{"formula": "NaYMo2O8", "sg": "P-1", "xc": "ML-r2SCAN meta-GGA", "static ε_r": 11.0}
{"formula": "Mn5Ge3 on SiGe(110)", "xc": "ML-r2SCAN meta-GGA", "interfacial energy γ [J/m^2]": 2.39}